Neural-network predictions.

## Li<sub>2</sub>S (110) with a Bi<sub>2</sub>MoO<sub>6</sub> (100) overlayer
ML-r²SCAN+rVV10 with HSE06 band edges results
valence band discontinuity ΔE<sub>v</sub> (positive if higher in Bi<sub>2</sub>MoO<sub>6</sub>): -1.3 eV

## HfGeTe<sub>4</sub> (010) with an AlInP<sub>2</sub> (100) [zincblende (110)] overlayer
ML-r²SCAN+rVV10 with HSE06 band edges results
valence band discontinuity ΔE<sub>v</sub> (positive if higher in AlInP<sub>2</sub>): -0.7 eV

## I4/m CsAgO(110) on Pnma BaCeO3(010), fit 2
ML-r²SCAN+rVV10 with HSE06 band edges results
valence band discontinuity ΔE<sub>v</sub> (positive if higher in CsAgO): 0.0 eV

## Bi<sub>2</sub>Se<sub>3</sub> (0001) with a NaI (100) overlayer
ML-r²SCAN+rVV10 with HSE06 band edges results
valence band discontinuity ΔE<sub>v</sub> (positive if higher in NaI): -0.3 eV